Estimates, from a fitted model

ML-estimated highest zone-centre phonon frequency [cm⁻¹]
NdCo3(BO3)4, 1335
Ca₂BaP₂, 258
LiB(NH2)4, 3972
Bi₂SnMgO₆, 676
Mg₂.₁₆Fe₀.₈₄O₄, 702
TiGeO₄, 859
BaMn₂As₀.₅N₁.₅, 518
Sr₁.₉₉Ba₀.₀₁TaN₃, 870
Nd2MnNiO6, 642
ClCu₃Se₃Te, 256
Zn₀.₀₈GeBe₀.₉₂Sb₂, 498
Pt₃N₄, 864
FeS₂TeN₂Br₅, 1049
NiGe4Ir, 260
K₀.₉₅Rb₀.₀₅MnPO₅H₂, 2375
Ba6Te3MoMn4O22, 759